# Properties predicted by machine learning for possibly hypothetical materials

| Compound | Space group | Functional | Work function [eV] |
|---|---|---|---|
| Nb6 Pt1 Sn1 (2 0 1) surface | No. 200 | ML-DFT (r2SCAN) | 4.11 |